Estimates from a network trained on simulations for materials that may not exist.

When a Sr2Nb5O9(001) (P4/mmm)/PbBrF(001) (P4/nmm) stack is calculated with ML-r2SCAN+rVV10 (remark: this method failed a lab check), the work of separation is 0.67 J/m².